Estimated by a model fitted to DFT

surrogate HSE06 gives Hf on B's site next to La on B's site in BN (F-43m) (remark: shallow levels aren't counted) a (2+/+) defect level above the top of the valence band of 0.52 eV. estimated HSE06 gives a Sc–Cr defect pair (Sc_Al–Cr_i) in wurtzite AlN (P63mc) (remark: shallow levels aren't counted) a (+/0) defect level above the top of the valence band of 3.68 eV. ML-estimated HSE06 predicts that a B–Cu defect pair (B_Hf–Cu_i) in monoclinic HfO2 (P21/c) (remark: shallow levels aren't counted) has a (2-/3-) defect level above the top of the valence band of 5.59 eV. estimated HSE06 gives Ca on Ga's site next to interstitial Cl in β-Ga2O3 (C2/m) (remark: shallow levels aren't counted) a (2+/+) defect level above the top of the valence band of 0.35 eV.